Predictions of a model fitted to DFT for known or invented materials (not simulated directly)

[ML-r2SCAN+rVV10] single-layer ZrS₃ contacted by Y(101̄0): unrelaxed interfacial cleavage energy = 6.2 J/m2
[ML-r2SCAN+rVV10] single-layer WSSe (S side down) contacted by In(101): unrelaxed interfacial cleavage energy = 0.4 J/m2